Calculated results with some random noise added

1. diamond cubic Si, Ge_Si-Pt_Si associate: approximate HSE06 complex binding energy for Ge_Si^{0} + Pt_Si^{+} ⇌ (Ge_Si–Pt_Si)^{+} (isolated defects minus complex) 0.23 eV
2. ferroelectric orthorhombic HfO2, Sc_Hf-Sc_Hf associate: approximate HSE06 complex binding energy for neutral defects (isolated defects minus complex) 0.75 eV